Learned estimates of DFT results for known or invented materials (not calculations):

* SrAg2P4O12 (P4/nbm, no. 125): ML-r2SCAN isochoric specific heat at 298 K 0.51 J/(g K)
* Mg5Mo (C2/m, no. 12): ML-r2SCAN rms Fermi velocity 4.6 ×10⁵ m/s